Machine-learning estimates, not calculations

{"formula": "BaAg2 (121) [Imma] with a DyH2 (111) [Fm-3m] overlayer", "xc": "estimated r2SCAN+rVV10", "work per unit area to separate the interface into two free surfaces [J/m²]": 1.17}
{"formula": "In(101) on LaB6(111) (calcium hexaboride structure)", "xc": "estimated r2SCAN+rVV10", "remark": "this method has passed no lab check, and failed one on pairs that react", "reversible work per unit area to separate the interface into two free surfaces [J/m²]": 0.92}